Estimated by a model fitted to DFT

ruthenium (0001)/KTbS2 (10-14) junction; estimated r²SCAN+rVV10 (remark: this method failed a lab check: work of separation); work of separation W_sep 1.67 J/m^2
HfMo2 (100)/TmIn3 (100) junction; estimated r²SCAN+rVV10; work of separation W_sep 3.24 J/m^2
IrGe4 (10-10)/TaNi2 (001) junction; estimated r²SCAN+rVV10; work of separation W_sep 3.34 J/m^2
bismuth iridate (100)/potassium bromide (100) junction; estimated r²SCAN+rVV10 (remark: this method failed a lab check: work of separation); work of separation W_sep 0.35 J/m^2